Q: What does ML-r²SCAN+rVV10 and r²SCAN give for SrCaMgP2 (strontium calcium magnesium phosphide) [Cmc21]?
A: The electron Fröhlich parameter α_e is 0.97.

Task: estimate the ML-r2SCAN meta-GGA result for NaTi8O13 (sodium titanium oxide) [R-3].
Answer: reflectivity (550 nm) 17.7 %